ML-r2SCAN meta-GGA gives IrPdSr₂N (P4/mmm, #123) an interband part of Im ε(ω) at a photon energy of 0.5 eV of 23.3.
ML-r2SCAN meta-GGA predicts that Zr6TaAl2Co7Sb3 (Immm) has a speed of longitudinal sound waves of 5.55 km s⁻¹.